Estimates, from a fitted model

Columns: ML-estimated bandgap [electronvolts]; ML-estimated bulk modulus [gigapascals]; ML-estimated Debye temperature [kelvins]
Cd$_{0.34}$Ge$_{0.66}$O: 2.64 62 290
In$_{2}$BiS$_{2}$ (No. 12): 0.85 37 170
I-42m Cu1.9475Tl0.1025Mn0.98Sn0.99Se4: 1.21 56 220
Cu$_{2}$SbAsI$_{6}$: 1.52 18 130
Cu2NiSnTe4: 0.57 51 200
O$_{0.2}$C$_{3.8}$H$_{2}$ClS$_{4}$: 2.03 10 210
BaAg2SnSe2S2: 1.59 35 170
Ga6FeTe3S13: 2.10 32 260
Ba$_{3}$CaMnO$_{6}$: 2.05 100 350
SbI$_{3}$O$_{9}$: 3.35 36 230
Ca2IP0.97Sb0.03: 2.45 35 270
HgBrF: 2.97 41 140
EuCd$_{1.2}$Mg$_{0.8}$Sb$_{2}$: 0.56 39 200
MnSb$_{1.95}$B$_{0.05}$Se$_{4}$: 0.63 28 150
Rb$_{2}$Si$_{2}$Cu$_{2}$O$_{7}$: 2.67 56 350
KTaAg2Se4: 1.99 19 130
Li$_{2.91}$K$_{0.09}$PO$_{4}$: 8.03 65 640
Bi$_{0.9}$Sb$_{1.1}$Te$_{3}$: 0.16 39 160
B$_{0.85}$K$_{0.15}$N: 4.10 68 620
Hg$_{2}$GeS$_{4}$: 2.18 42 190
Sb$_{1.8}$Ta$_{0.2}$O$_{5}$: 3.69 140 470
Ag2HgSn0.05Ge0.95Se4: 0.94 47 160
Sc$_{0.55}$Ga$_{0.45}$N: 3.01 180 620
GaAgSe1.5O0.5: 1.87 52 200